Estimates for ideal, clean interfaces

{"compound": "HfN(100)/HfB2(0001)", "method": "surrogate r²SCAN+rVV10", "work of interfacial separation [J m-2]": 3.68}
{"compound": "TaN(10-10) [P-6m2]/Co2MnGe(111)", "method": "surrogate r²SCAN+rVV10", "work of interfacial separation [J m-2]": 2.93}